formula & symmetry & case & functional & remark & result \\
\hline
BiScO3 & Pcca & - & ML-r²SCAN & without LO-TO splitting & highest optical phonon frequency at Γ 694 cm^-1 \\
monoclinic La$_5$O$_2$NS$_4$ & C2/m, no. 12 & $\mathrm{Br_{i}}$ center, in the growth that favours it most & ML-r²SCAN with HSE06 band edges & further charges may be stable & formation energy with the Fermi level at midgap 3.24 eV \\
monoclinic SnPt$_2$Se$_6$ & C2/m, no. 12 & $\mathrm{V_{Pt}}$ center & ML-r²SCAN+rVV10 with HSE06 band edges & further charges may be stable & (0/-) level relative to the valence band maximum 0.69 eV \\
trigonal Sn$_7$P$_6$CN$_{18}$ & P3m1, no. 156 & - & ML-r²SCAN & without LO-TO splitting & highest optical phonon frequency at Γ 1404 cm^-1 \\
tetragonal In$_3$GaAg$_6$ & I4$_1$/amd, no. 141 & - & ML-r²SCAN & - & estimated energy gap 0.00 eV \\
CuZn(110) deposited on MgAl$_2$O$_4$(001) & - & - & ML-r²SCAN+rVV10 & this method failed a lab check & work of separation 0.58 J/m2 \\
V$_3$B$_4$(112) with a VTc(100) overlayer & - & - & ML-r²SCAN+rVV10 & this method failed a lab check & work of separation 5.81 J/m2 \\
amorphous (Nb$_2$O$_5$)$_{0.482}$(Y$_2$O$_3$)$_{0.272}$(SiO$_2$)$_{0.246}$ & - & - & ML-r²SCAN with HSE06's shift & a learned potential made the glass; this method failed a lab check & estimated optical band gap (Tauc) 4.44 eV \\
amorphous Ge$_{13}$As$_{20}$Te$_{28}$Se$_{39}$ & - & - & ML-r²SCAN+rVV10 & a learned potential made the glass & formation energy per atom -0.03 eV/atom \\
orthorhombic Cd$_5$Zn$_7$S$_{12}$ & Cmc2$_1$, no. 36 & - & ML-r²SCAN+rVV10 & - & direction-averaged phonon thermal conductivity of the isotopically pure crystal at 300 K from the Boltzmann transport equation with r2SCAN 7.3 W m⁻¹ K⁻¹ \\
amorphous Zr52Al34Ni14 oxide & - & - & ML-r²SCAN with HSE06's shift & a learned potential made the glass; this method failed a lab check & estimated optical band gap (Tauc) 4.91 eV \\
hexagonal Ca$_2$NaO$_2$I & P6$_2$22, no. 180 & - & ML-r²SCAN & - & electronic part of the relative permittivity (ε$_{el}$) 3.64 \\
C3H14FGe2InN2O7 & P-1 & - & ML-r²SCAN+rVV10 & - & hole effective mass 17.2 m_e \\
PdSn on SiGe(110) & - & - & ML-r²SCAN with HSE06 band edges & this method failed a lab check & φ$_{Bn}$ 0.78 eV \\
tetragonal CaRbIBr$_2$ & P4mm, no. 99 & (201) slab & ML-r²SCAN+rVV10 & - & IP 6.15 eV \\
In$_x$Al$_{1-x}$P (x = 0.625)–ZnSe$_{1-x}$Te$_x$ (x = 0.1875) heterointerface on a (001) Ge substrate & - & - & ML-HSE06+SOC & this method failed a lab check & barrier height for holes going from In$_{0.625}$Al$_{0.375}$P to ZnSe$_{0.8125}$Te$_{0.1875}$ -0.05 eV \\
CuPt2Al2Si & P212121 & neutral Cu vacancy, Cu-rich & ML-r²SCAN & - & formation energy 0.58 eV \\
Tb2Ni3Si5 & Ibam & - & ML-r²SCAN & - & Drude plasma energy ħΩ_p 3.36 eV \\
Sr2RuZn4Sn3 & P-4m2 & - & ML-r²SCAN & - & estimated energy gap 0.00 eV \\
tetragonal Au$_2$PdNi & P4/mmm, no. 123 & neutral $\mathrm{V_{Pd}}$ center, Pd-rich & ML-r²SCAN & - & formation energy 0.86 eV \\
Ni2HfO5 & P1 & - & ML-r²SCAN+U & - & formation energy per atom -1.96 eV/atom \\
amorphous In$_{90}$Ag$_{10}$ (at.%) & - & - & ML-r²SCAN+rVV10 & a learned potential made the glass & Young's modulus of elasticity 40.4 GPa \\
β-(Al$_x$Ga$_{1-x}$)$_2$O$_3$ (x = 0.375)–β-(In$_x$Ga$_{1-x}$)$_2$O$_3$ (x = 0.125) heterointerface on a (001) β-Al$_{1.25}$In$_{0.5}$Ga$_{0.25}$O$_3$ substrate & - & - & an ML model of a dielectric-dependent hybrid+SOC & this method failed a lab check & barrier height for electrons going from β-Al$_{0.75}$Ga$_{1.25}$O$_3$ to β-In$_{0.25}$Ga$_{1.75}$O$_3$ -0.76 eV \\
orthorhombic PbAl$_2$Au$_{10}$ & Fmmm, no. 69 & - & ML-r²SCAN & - & Drude plasma energy ħΩ_p 5.32 eV \\